Rough figures, taken from calculations and perturbed at random

approximate DFT-HSE06 gives a hafnium vacancy defect (Vac<sub>Hf</sub>) in monoclinic HfO<sub>2</sub> (P2<sub>1</sub>/c, no. 14) (remark: the host may rearrange around v_Hf(-1); v_Hf(-4) may not be converged) an ε(1-/4-) − E<sub>v</sub> of 1.8 eV.
approximate DFT-HSE06 predicts that the tellurium-vacancy pair (Te<sub>As</sub>–Vac<sub>Ga</sub>) in zinc-blende GaAs has an ε(0/1-) − E<sub>v</sub> of 0.43 eV.
approximate DFT-HSE06 predicts that a silicon vacancy defect (Vac<sub>Si</sub>) in 4H-SiC (P6<sub>3</sub>mc, no. 186) (remark: v_Si(-4) may not be converged; v_Si can rearrange into a lower defect) has an ε(3-/4-) − E<sub>v</sub> of 3.08 eV.
approximate DFT-HSE06 predicts that the carbon-vacancy pair (C<sub>B</sub>–Vac<sub>N</sub>) in c-BN (remark: C_B–v_N can rearrange into a lower defect; at or just beyond a band edge in HSE06) has an ε(3+/2+) − E<sub>v</sub> of -0.66 eV.
approximate DFT-HSE06 gives the phosphorus-vacancy pair (P<sub>Si</sub>–Vac<sub>O</sub>) in HfSiO<sub>4</sub> (I4<sub>1</sub>/amd, no. 141) an ε(1+/1-) − E<sub>v</sub> of 5.6 eV.
approximate DFT-HSE06 predicts that the tungsten-vacancy pair (W<sub>Hf</sub>–Vac<sub>Zr</sub>) in HfZrO<sub>4</sub> (hafnium zirconium oxide) (Pc, no. 7) (ordered arrangement of the alloy atoms) (remark: a level of W_Hf–v_Zr may be missing) has an ε(3-/4-) − E<sub>v</sub> of 4.89 eV.
approximate DFT-HSE06 gives the beryllium-vacancy pair (Be<sub>Al</sub>–Vac<sub>Al</sub>) in w-AlN (remark: Be_Al–v_Al(-4) may not be converged; Be_Al–v_Al can rearrange into a lower defect) an ε(3-/4-) − E<sub>v</sub> of 4.12 eV.
approximate DFT-HSE06 predicts that the carbon-gallium pair (C<sub>O</sub>–Ga<sub>Zr</sub>) in monoclinic ZrO<sub>2</sub> (remark: the host may rearrange around C_O–Ga_Zr(+5); C_O–Ga_Zr(+5) may not be converged) has an ε(5+/3+) − E<sub>v</sub> of 1.82 eV.
approximate DFT-HSE06 predicts that the carbon-fluorine pair (C<sub>O</sub>–F<sub>O</sub>) in α-Al<sub>2</sub>O<sub>3</sub> (remark: C_O–F_O(-1) has rearranged away from the named sites) has an ε(0/1-) − E<sub>v</sub> of 4.78 eV.
approximate DFT-HSE06 gives the aluminum-vacancy pair (Al<sub>Zn</sub>–Vac<sub>O</sub>) in InGaZnO<sub>4</sub> (indium gallium zinc oxide) (P2/m, no. 10) (ordered arrangement of the alloy atoms) an ε(3+/1+) − E<sub>v</sub> of 2.52 eV.
approximate DFT-HSE06 predicts that Mg on C's site next to interstitial C in C (Fd-3m) (remark: Mg_C–C_i(+2) has rearranged away from the named sites; Mg_C–C_i(+1) has rearranged away from the named sites) has an ε(2+/1+) − E<sub>v</sub> of 1.97 eV.
approximate DFT-HSE06 predicts that the nitrogen-vacancy pair (N<sub>O</sub>–Vac<sub>Mg</sub>) in B1 MgO (remark: N_O–v_Mg can rearrange into a lower defect) has an ε(1+/1-) − E<sub>v</sub> of 1.81 eV.
approximate DFT-HSE06 gives the carbon-vacancy pair (C<sub>Ga</sub>–Vac<sub>Ga</sub>) in wurtzite GaN an ε(0/1-) − E<sub>v</sub> of 1.05 eV.
approximate DFT-HSE06 gives the aluminum-aluminum pair (Al<sub>Si</sub>–Al<sub>Si</sub>) in sinoite (Si<sub>2</sub>N<sub>2</sub>O) an ε(0/1-) − E<sub>v</sub> of 0.98 eV.
approximate DFT-HSE06 gives the aluminum-vacancy pair (Al<sub>Y</sub>–Vac<sub>O</sub>) in cubic Y<sub>2</sub>O<sub>3</sub> (Ia-3, no. 206) an ε(0/1-) − E<sub>v</sub> of 5.11 eV.
approximate DFT-HSE06 predicts that the nitrogen-tin pair (N<sub>O</sub>–Sn<sub>Si</sub>) in quartz (SiO<sub>2</sub>) (P3<sub>2</sub>21, no. 154) has an ε(0/1-) − E<sub>v</sub> of 3.85 eV.
approximate DFT-HSE06 predicts that the nitrogen-vacancy pair (N<sub>O</sub>–Vac<sub>O</sub>) in cubic Sc<sub>2</sub>O<sub>3</sub> (Ia-3, no. 206) (remark: N_O–v_O(+6) may not be converged) has an ε(6+/4+) − E<sub>v</sub> of 0.94 eV.
approximate DFT-HSE06 predicts that substitutional oxygen on the arsenic site (O<sub>As</sub>) in B3 AlAs has an ε(0/1-) − E<sub>v</sub> of 1.21 eV.
approximate DFT-HSE06 gives Li on Zn's site next to Na on Zn's site in wurtzite ZnO (P63mc) an ε(1-/2-) − E<sub>v</sub> of 1.65 eV.